Predictions of a model fitted to DFT for materials that may not exist (not calculations).

1. BaIn2Po4 (I422): ML-r²SCAN+rVV10 hole eff. mass 0.49 m0
2. monoclinic Al3MoO7 (P2_1): ML-r²SCAN+U hole eff. mass 7.2 m0
3. SmYNiS2O2 (Pm): ML-r²SCAN+U hole eff. mass 1.06 m0
4. CsYZnTe2S (Cmcm): ML-r²SCAN+rVV10 hole eff. mass 0.53 m0
5. BaAg2WS4 (I-42m): ML-r2SCAN hole eff. mass 0.70 m0
6. Ag2SiTe3 (Cmc21): ML-r²SCAN+rVV10 hole eff. mass 0.59 m0
7. orthorhombic PuOCl2 (Pbam): ML-r²SCAN+U hole eff. mass 4.0 m0
8. monoclinic C20H12MnN2O4 (C2/c): ML-r²SCAN+rVV10 hole eff. mass 19.3 m0
9. monoclinic C2S2Cl4 (P2_1/c): ML-r²SCAN+rVV10 hole eff. mass 5.7 m0
10. NaSi4Ag7F24 (P21): ML-r2SCAN hole eff. mass 27.7 m0
11. monoclinic Na3Al2As3 (P2_1/m): ML-r²SCAN+rVV10 hole eff. mass 0.73 m0
12. triclinic PbHg3MgZn4Sn3O16 (P1): ML-r²SCAN, without spin-orbit coupling, averaged at 300 K, over all directions direction-averaged hole mass 4.1 m0
13. tetragonal MnP2Te8 (P-4n2): ML-r²SCAN+rVV10 hole eff. mass 1.16 m0
14. AlCr3Ga2Ag6O12 (P-1): ML-r²SCAN+U+rVV10 hole eff. mass 3.14 m0
15. monoclinic Cs3LaPuAuS6 (C2/c): ML-r²SCAN+rVV10 hole eff. mass 3.5 m0
16. monoclinic Hg2Al4GeSiAs8 (Pc): ML-r²SCAN+rVV10 hole eff. mass 0.50 m0
17. orthorhombic N2H6Se2 (Fdd2): ML-r²SCAN+rVV10 hole eff. mass 1.39 m0
18. trigonal Y2TeS2 (P-3m1): ML-r²SCAN+rVV10 hole eff. mass 0.58 m0
19. CaZrMo(AsO4)3 (P21): ML-r²SCAN+U hole eff. mass 18.5 m0
20. monoclinic Na2LiWO4 (P2/m): ML-r2SCAN hole eff. mass 5.1 m0
21. cubic K3YSb3I18F3 (Ia-3): ML-r2SCAN hole eff. mass 1.61 m0
22. GaTaO4 (C2/m): ML-r²SCAN+U hole eff. mass 4.2 m0
23. hexagonal Ca2Mg2CuP3 (P6_3/mmc): ML-r2SCAN hole eff. mass 0.44 m0
24. K2HfI4Cl2 (C2/m): ML-r²SCAN+rVV10 hole eff. mass 0.95 m0
25. orthorhombic TiVSO7 (Pmmm): ML-r²SCAN+U hole eff. mass 9.4 m0
26. triclinic CaBi2SiO6 (P1): ML-r2SCAN hole eff. mass 2.92 m0
27. monoclinic Ca4H12CuN10O2 (P2_1/c): ML-r²SCAN+rVV10 hole eff. mass 8.9 m0
28. orthorhombic CuMgScSe3 (Cmcm): ML-r2SCAN hole eff. mass 0.65 m0
29. hexagonal Be2GeON2 (P6_3mc): ML-r2SCAN hole eff. mass 1.30 m0
30. trigonal Er7FeS12 (P3c1): ML-r2SCAN hole eff. mass 1.72 m0
31. Li2Al2SSe3 (P21): ML-r2SCAN hole eff. mass 1.51 m0
32. tetragonal Cu2MnSiO4 (I-42m): ML-r²SCAN+U hole eff. mass 5.2 m0